Please note that all values here are machine-learned estimates of the indicated method's results, not actual calculations or measurements. Some random noise has been added.

The segregation energy per dopant atom for an interface between Os (hcp) and Si(110) containing substitutional germanium (remark: an idealized interface), according to surrogate r2SCAN, is 0.1 eV.
In surrogate r2SCAN, the relaxed film-substrate work of separation associated with Ru(0001) on B-terminated HfB$_2$(0001) with 11.8 atoms/nm² of oxygen trapped beneath the film (remark: not checked against measurements) is about 0.9 J m-2.
As for the Zn_i defect at the interface between Pt$_3$Sn (relaxed from COD 1523555) and Ge(001) (remark: an idealized interface), the dopant segregation energy (positive if the dopant prefers the semiconductor interior to every interface site) with surrogate r2SCAN comes out at -3.27 eV.
With exchange and correlation described by surrogate r2SCAN, the bulk-to-interface transfer energy (dopant energy at the best interface site minus that in the semiconductor) for one chromium atom in an interstitial position at the buried interface of Ca-covered Si(111) (remark: an idealized interface) is -0.95 eV.
